Machine-learning estimates for real and hypothetical materials (not first-principles results)

Calculations on a-TiO2-Ta2O5-Al2O3 (molar ratio 72.6:15.3:12.1) with ML-r²SCAN (remark: a learned potential made the glass) yield a low-frequency dielectric constant of 21.5.

Calculations on a-HfO2-La2O3-SiO2 (molar ratio 72:14.3:13.7) with ML-r²SCAN (remark: a learned potential made the glass) yield a low-frequency dielectric constant of 18.5.

Calculations on a-ZnO-SnO2-GeO2-In2O3 (molar ratio 55.2:27.1:13.5:4.2) with ML-r²SCAN (remark: a learned potential made the glass) yield a low-frequency dielectric constant of 13.6.

With ML-r²SCAN, we obtain for amorphous P40Sn14Te46 (remark: a learned potential made the glass) a low-frequency dielectric constant of 33.7.

With ML-r²SCAN, we obtain for amorphous As74La26 oxynitride with 53% N (remark: a learned potential made the glass) a low-frequency dielectric constant of 16.8.

With ML-r²SCAN, we obtain for amorphous B49La42Zr9 oxide (remark: a learned potential made the glass) a low-frequency dielectric constant of 15.0.

Calculations on a-B2O3-Ta2O5-GeO2 (molar ratio 60.9:20.9:18.2) with ML-r²SCAN (remark: a learned potential made the glass) yield a low-frequency dielectric constant of 6.81.

With ML-r²SCAN, we obtain for a-TiO2-SrO-Ta2O5 (molar ratio 57.6:37.7:4.7) (remark: a learned potential made the glass) a low-frequency dielectric constant of 19.1.

With ML-r²SCAN, we obtain for a-Lu2O3-HfO2-La2O3-SiO2 (molar ratio 29:47.8:15.9:7.2) (remark: a learned potential made the glass) a low-frequency dielectric constant of 18.0.

Calculations on a-HfO2-Y2O3 (molar ratio 83:17) with ML-r²SCAN (remark: a learned potential made the glass) yield a low-frequency dielectric constant of 19.3.

With ML-r²SCAN, we obtain for a-Sc2O3-Ga2O3-SiO2 (molar ratio 67.9:10.7:21.4) (remark: a learned potential made the glass) a low-frequency dielectric constant of 16.4.

With ML-r²SCAN, we obtain for a-Ga2O3-SiO2-HfO2 (molar ratio 30.7:43.1:26.1) (remark: a learned potential made the glass) a low-frequency dielectric constant of 9.4.

Calculations on amorphous Al40Si34Hf26 oxide with ML-r²SCAN (remark: a learned potential made the glass) yield a low-frequency dielectric constant of 8.6.

Calculations on a-Se92Si8 with ML-r²SCAN (remark: a learned potential made the glass) yield a low-frequency dielectric constant of 7.48.

Calculations on amorphous Ga51Sn28Hf17Zn4 oxide with ML-r²SCAN (remark: a learned potential made the glass) yield a low-frequency dielectric constant of 13.8.

With ML-r²SCAN, we obtain for a-Si58Zn33Mg9 (remark: a learned potential made the glass) a low-frequency dielectric constant of 16.3.

With ML-r²SCAN, we obtain for amorphous Ni42Sb30Mg28 oxide (remark: a learned potential made the glass) a low-frequency dielectric constant of 12.7.

Calculations on amorphous Ba56Si36Co8 oxynitride with 49% N with ML-r²SCAN (remark: a learned potential made the glass) yield a low-frequency dielectric constant of 15.2.

Calculations on a-Ga2O3-SnO2 (molar ratio 85.2:14.8) with ML-r²SCAN (remark: a learned potential made the glass) yield a low-frequency dielectric constant of 11.6.

Calculations on amorphous In46Zn39Sn15 oxide with ML-r²SCAN (remark: a learned potential made the glass) yield a low-frequency dielectric constant of 15.2.

With ML-r²SCAN, we obtain for a-Si49S27Zn24 (remark: a learned potential made the glass) a low-frequency dielectric constant of 12.7.

With ML-r²SCAN, we obtain for a-SnO2-In2O3-WO3 (molar ratio 88.3:6.4:5.3) (remark: a learned potential made the glass) a low-frequency dielectric constant of 15.0.

With ML-r²SCAN, we obtain for a-S48As38Si14 (remark: a learned potential made the glass) a low-frequency dielectric constant of 7.7.

With ML-r²SCAN, we obtain for amorphous N65Zr19Y16 oxide (remark: a learned potential made the glass) a low-frequency dielectric constant of 10.5.

Calculations on a-Al0.45Si0.29Ge0.26O1.08N0.46 with ML-r²SCAN (remark: a learned potential made the glass) yield a low-frequency dielectric constant of 8.3.

Calculations on a-Ta2O5-SiO2-TiO2-ZrO2 (molar ratio 24.2:38.5:26.1:11.2) with ML-r²SCAN (remark: a learned potential made the glass) yield a low-frequency dielectric constant of 13.0.

Calculations on a-WO3-HfO2-Ta2O5 (molar ratio 52.7:37.4:9.9) with ML-r²SCAN (remark: a learned potential made the glass) yield a low-frequency dielectric constant of 12.4.

With ML-r²SCAN, we obtain for a-Ga2O3-Y2O3 (36 mol% Y2O3, balance Ga2O3) (remark: a learned potential made the glass) a low-frequency dielectric constant of 14.0.

Calculations on a-SnO2-GeO2-ZnO-In2O3 (molar ratio 69.1:21.6:6.2:3.1) with ML-r²SCAN (remark: a learned potential made the glass) yield a low-frequency dielectric constant of 13.6.

With ML-r²SCAN, we obtain for amorphous Si79Hf21 oxynitride with 34% N (remark: a learned potential made the glass) a low-frequency dielectric constant of 7.8.

Calculations on a-Al38Se38S14Te10 with ML-r²SCAN (remark: a learned potential made the glass) yield a low-frequency dielectric constant of 9.8.

Calculations on a-SiO2-La2O3-B2O3-ZrO2 (molar ratio 73.6:12.3:10.4:3.7) with ML-r²SCAN (remark: a learned potential made the glass) yield a low-frequency dielectric constant of 7.6.